Estimates, from a fitted model

# ML-estimated direct band-gap energy [eV]; ML-estimated incompressibility [GPa]; ML-estimated θ_D [K]
Sn0.7In0.3S 1.42, 38, 225
CaSb0.15As2.85 1.00, 45, 252
HfIO 1.37, 45, 185
Tb6Cd3SnSe13 1.90, 61, 204
Dy2ZnSe4 (Pnma) 2.14, 58, 222
Ge0.86Sn0.14S 1.54, 34, 255
HgSiN2 2.92, 160, 398
Nb2VO4 0.60, 180, 520
Cs2AgBiI2.7Br3.3 2.28, 21, 126
AlIn4H4Br3N2 2.74, 20, 171
EuZrTl2S4 1.35, 43, 198
TlAlS2 2.33, 33, 200
Pb0.6Sr0.4Ti0.995Mn0.005O3 3.50, 110, 391
PbIn6Se10 1.82, 34, 178
Cs2Li3LaS4 3.82, 30, 252
Cd0.93Cu0.07O 1.80, 140, 321
rhombohedral KTmSe2 (R-3m, rhombohedral) 3.90, 41, 238
Ga1.72Fe0.28O3 3.85, 200, 564
IrP3As3 1.21, 120, 416
Cs3GdCl6 5.95, 16, 148
BrClN2O2Pt4 1.54, 60, 189
SrGdAgS3 2.78, 59, 258
Li3CeSb2 1.10, 43, 287
Ti0.77Ge0.23Se2 0.72, 42, 236
Rb2Si4O9 6.96, 90, 540
InSnSI3 2.04, 18, 132
MgSnO3 5.10, 160, 565
Cs2AgBiBr0.9I5.1 2.05, 19, 119
Yb3GaO6 3.50, 160, 412
Rb4Ba3Ge2Se9 2.49, 21, 161
Sr2BiNbO6 3.34, 110, 356
Na8TiP4 1.63, 29, 332